A fitted model's guesses:

Ca3Zn4Sn2 (C2/m)
functional: ML-r2SCAN
elastic constant (C11): 96 GPa

RbSnTe3 (P-1)
functional: ML-r2SCAN+rVV10
elastic constant (C11): 26 GPa

Li2ScGa2Ru6 (Pm)
functional: ML-r2SCAN
elastic constant (C11): 279 GPa

CuTeS4 (P2/c)
functional: ML-r2SCAN+rVV10
elastic constant (C11): 51 GPa

LaGeAg2Al2 (P-3m1)
functional: ML-r2SCAN
elastic constant (C11): 143 GPa

Ni2SiSe (I-42m)
functional: ML-r2SCAN
elastic constant (C11): 169 GPa

Mn2VTe3 (P21/m)
functional: ML-r2SCAN+rVV10
elastic constant (C11): 39 GPa

Ca3IrHg2Te6 (P-3m1)
functional: ML-r2SCAN+rVV10
elastic constant (C11): 68 GPa

FeAg9RuAu (Cm)
functional: ML-r2SCAN
elastic constant (C11): 172 GPa

Gd2TaO5 (Pnma)
functional: ML-r2SCAN and HSE06
elastic constant (C11): 228 GPa

La3Mg9Zr6Pd2Rh4 (P-62m)
functional: ML-r2SCAN
elastic constant (C11): 118 GPa

Ti3Ta3Pt2 (R32)
functional: ML-r2SCAN
elastic constant (C11): 373 GPa